Estimates from a network trained on simulations for materials that may not exist.

When a single Zr ↔ As site swap in monoclinic Zr2BeAs (P21/m, no. 11) (charge: 0) is calculated with ML-r2SCAN, the formation energy of a close antisite pair is 4.5 eV.
We ran ML-HSE06 on the (110) surface of Na2SnAs2 (Ibam) (from the bulk band edges) and found that its ionization potential is 3.5 eV.